According to ML-r2SCAN, the (102) surface plane of DyTaO4 (dysprosium tantalate) (space group P2/c) (from the bulk band edges) (remark: 4f levels left out) has an E_vac − E_VBM of 7.51 eV.

At the ML-HSE06 level, the (001) surface of SrSc2(P2O7)2 (space group P-1) (from the bulk band edges) shows an E_vac − E_VBM of 8.87 eV.

At the ML-r2SCAN level, the (001) surface of CaGa2O4 (space group P21) (from the bulk band edges) shows an E_vac − E_VBM of 7.21 eV.

According to ML-HSE06, the (105) surface plane of AlGd2O7Sb (space group Imma) (from the bulk band edges) has an E_vac − E_VBM of 7.18 eV.

According to ML-r2SCAN+U, the (0001) surface plane of BCoO3 (space group R-3) (from the bulk band edges) has an E_vac − E_VBM of 7.21 eV.

According to ML-HSE06, the (13-1) surface of SrMn2O(PO4)2 (space group C2) (from the bulk band edges) has an E_vac − E_VBM of 8.08 eV.

According to ML-HSE06, the (010) surface plane of rhodium tin sulfide (RhSnS) (space group P21/c) (from the bulk band edges) has an E_vac − E_VBM of 5.12 eV.

At the ML-r2SCAN level, the (010) surface plane of In2S3 (indium sulphide) (space group Cc) (from the bulk band edges) shows an E_vac − E_VBM of 6.23 eV.